# Approximate values from a learned model for materials that may not exist (not simulated directly)

Compound & Symmetry & Method & Electron effective mass [m0] \\
\hline
Tl$_2$ZnTeSe$_2$S$_2$ & P$\bar{1}$, no. 2 & ML-r²SCAN+rVV10 & 0.4 \\
Sr$_5$(AsO$_4$)$_3$S & P2$_1$/m, no. 11 & ML-DFT-r2SCAN & 5 \\
CaNiMoO$_7$ & C2/m, no. 12 & ML-r²SCAN+U+rVV10 & 7 \\
IrSe$_8$I$_5$ & P$\bar{4}$3m, no. 215 & ML-r²SCAN+rVV10 & 1.0 \\
Na2Ba4O5 & P-3m1 & ML-DFT-r2SCAN & 0.8 \\
MgMoO3 & P21/c & ML-r²SCAN+U & 3 \\
Ag2CdCl4 & I-42m & ML-r²SCAN+rVV10 & 0.4 \\
K$_6$CdF$_8$ & Fm$\bar{3}$m, no. 225 & ML-DFT-r2SCAN & 0.6 \\